* Ba3Al3As5 (R-3c), (11-20) face, from the bulk band edges: ML-HSE06 VBM depth below vacuum 3.54 eV
* Bi2O2(MoO4) (Ccce), (011) face, from the bulk band edges: ML-HSE06 VBM depth below vacuum 7.26 eV
* CaTiF6 (P-1), (100) face, from the bulk band edges: ML-r2SCAN VBM depth below vacuum 10.12 eV
* RbZr2N3 (P-3m1), (0001) face, from the bulk band edges: ML-HSE06 VBM depth below vacuum 1.72 eV
* RuS2 (Pa-3), (100) surface, from the bulk band edges: ML-r2SCAN VBM depth below vacuum 5.43 eV
* NiC4O4 (Pa-3), (210) face, from the bulk band edges: ML-r2SCAN VBM depth below vacuum 7.64 eV
* ordered AgBiTe1.5S0.5 (C2), (001) face, from the bulk band edges: ML-HSE06 VBM depth below vacuum 5.12 eV
* Tl2Se3 (C2/c), (010) face, from the bulk band edges: ML-r²SCAN+rVV10 VBM depth below vacuum 4.64 eV
* Mn2HfMoO8 (Cmmm), (010) surface, from the bulk band edges: ML-r²SCAN+U VBM depth below vacuum 6.72 eV
* CrV3O9 (P63/mmc), (10-11) face, from the bulk band edges: ML-HSE06 VBM depth below vacuum 8.80 eV
* NaO3 (R-3m), (11-20) face, from the bulk band edges: ML-r2SCAN VBM depth below vacuum 5.66 eV
* NbOF3 (P21/c), (010) face, from the bulk band edges: ML-HSE06 VBM depth below vacuum 11.02 eV
* Na2InGaTe4 (P1), (001) surface, from the bulk band edges: ML-HSE06 VBM depth below vacuum 5.36 eV
* Ca4Nb2O9 (P-3c1), (0001) face, from the bulk band edges: ML-r2SCAN VBM depth below vacuum 3.85 eV
* Sc15In32AlO72 (P3), (01-12) surface, from the bulk band edges: ML-r2SCAN VBM depth below vacuum 6.32 eV
* BaLu2S4 (Pnma), (001) face, from the bulk band edges: ML-r²SCAN+rVV10 VBM depth below vacuum 5.73 eV